Learned estimates of DFT results for materials that may not exist (not simulated directly)

## amorphous Ga26As55Te19
ML-r²SCAN+D3 results
remark: a learned potential made the glass
predicted electronic band gap ignoring tail states: 1.4 eV

## Zr2InN(0001) (P6_3/mmc)/4H SiC(0001)A contact
ML-r²SCAN+rVV10 with HSE06 band edges results
remark: this method failed a lab check
Schottky barrier Φn: 1.6 eV